Crystal	Space group	Method	Estimated smallest direct gap [eV]
Si3As4Pb3Au2Se12	Pm	ML-r2SCAN+rVV10	1.2
BeHg₃Se₄	P-43m	ML-HSE06	0.8